These calculated values have been blurred a little, so none is exact

ferroelectric orthorhombic HfO2, Ta on Hf's site next to Zr on Hf's site | approximate HSE06 (remark: some electrons of Ta_Hf–Zr_Hf(-5) may be the host's own; Ta_Hf–Zr_Hf(-5) may not be converged; some electrons of Ta_Hf(-4) may be the host's own) | binding energy (positive if they attract) (Ta_Hf(-4) + Zr_Hf(-1) → Ta_Hf–Zr_Hf(-5)) -0.02 eV